Surrogate-model predictions

theta-alumina [C2/m], Zr–La complex (Zr(Al)–La(Al)) | ML-HSE06 | association energy (neutral defects, isolated defects minus complex): 0.31 eV
A-type lanthanum oxide, vacancy–Ca complex (V(O)–Ca(La)) | ML-predicted HSE06 | association energy (Fermi energy at the conduction band edge, isolated defects minus complex): -0.26 eV
wurtzite GaN [P63mc], Sn on Ga's site next to interstitial Ni | estimated HSE06 | association energy ((Sn(Ga)-Ni(i))^{•} formed from Sn(Ga)^{•} + Ni(i)^{×}, isolated defects minus complex): 0.05 eV
Si (silicon), Na–Te complex (Na(i)–Te(Si)) | ML-HSE06 | association energy ((Te(Si)-Na(i))^{•} formed from Te(Si)^{×} + Na(i)^{•}, isolated defects minus complex): 0.41 eV
monoclinic zirconia, vacancy–B complex (V(O)–B(Zr)) | ML-predicted HSE06 | association energy ((B(Zr)-V(O))′′ formed from B(Zr)′ + V(O)′, isolated defects minus complex): 0.7 eV
AlN (aluminum nitride), Fe–As complex (Fe(Al)–As(N)) | surrogate HSE06 | association energy ((As(N)-Fe(Al))^{•} formed from As(N)^{•} + Fe(Al)^{×}, isolated defects minus complex): 1.16 eV
zircon-type hafnium silicate, Ge–C complex (Ge(Si)–C(Hf)) | ML-estimated HSE06 | association energy ((C(Hf)-Ge(Si))^{•••} formed from C(Hf)^{••} + Ge(Si)^{•}, isolated defects minus complex): 0.46 eV
CuAu-type In0.5Ga0.5As, vacancy–Lu complex (V(In)–Lu(In)), ordered alloy structure | ML-HSE06 | association energy ((Lu(In)-V(In))′′ formed from Lu(In)^{×} + V(In)′′, isolated defects minus complex): 0.14 eV